compound	space group	case	method	remark	result
Ti(0001) on Ti-ended CaTiO3(010) (orthorhombic perovskite structure)	-	-	ML-r²SCAN+rVV10 with HSE06 band edges	-	electron barrier height 0.20 eV
Ca3LaMo2N6	P1	-	ML-r2SCAN meta-GGA	-	effective mass of holes 2.57 m0
K0.5Na0.5NbO3/NaTa0.5Nb0.5O3 on La0.5Bi0.5Al0.5Sc0.5O3(001)	-	-	an ML model of a dielectric-dependent hybrid + SOC	this method failed a lab check	conduction band offset E_c(NaTa0.5Nb0.5O3) − E_c(K0.5Na0.5NbO3) 0.54 eV
a-Ge0.67Al0.19Y0.14O1.404N0.288	-	-	ML-HSE06 hybrid DFT	a learned potential made the glass	estimated E_gap (incl. tail states) 4.00 eV
Co5Ba5O13F	Cc	-	ML-r²SCAN+U	-	G-modulus 41.7 GPa
amorphous Si47B28Al25 oxynitride with 37% N	-	-	ML-r²SCAN+rVV10	a learned potential made the glass	Young modulus 121 GPa
IrRu2Sc3	P4/mmm	-	ML-r2SCAN meta-GGA	-	compression modulus 160 GPa
antimony(01-12)/platinum diselenide monolayer junction	-	-	ML-r²SCAN+rVV10	-	rigid work of separation 0.39 J m-2
Ag(111) on LaPO4(010) (monazite structure)	-	-	ML-r²SCAN+rVV10 with HSE06 band edges	-	electron barrier height 3.60 eV
In2BaO2S2	Cccm	(011) facet, from the bulk band edges	ML-HSE06 hybrid DFT	-	ionisation energy 6.37 eV
rubidium auride (110) [Pm-3m] deposited on boron nitride (0001) [P6_3/mmc]	-	-	ML-r²SCAN+rVV10	this method failed a lab check	ideal work of separation 0.31 J m-2
tantalum carbide (100) [Fm-3m]/alumina(100) [C2/m] contact	-	-	ML-r²SCAN+rVV10 with HSE06 band edges	this method failed a lab check	electron barrier height 1.91 eV
MgAu/zinc telluride (110) interface	-	-	ML-r2SCAN meta-GGA	-	interfacial energy 0.42 J m-2
Mo4Y2S15	P2_1/c	Mo and Y on each other's sites, charge: 0	ML-r2SCAN meta-GGA	-	formation energy of a close antisite pair 3.05 eV
MgTaSn	P4/nmm	-	ML-r2SCAN meta-GGA	-	compression modulus 85 GPa
BiAs (bismuth arsenide)	R-3m	-	ML-r²SCAN+rVV10	-	plasma frequency ω_p 1.78 eV